Properties predicted by machine learning for real and hypothetical materials (not simulated directly):

ML-r²SCAN+rVV10 with HSE06 band edges gives a HfSi2 (010) contact on CaIn2P2 (0001) (remark: this method failed a lab check) a ΦBn of 1.09 eV.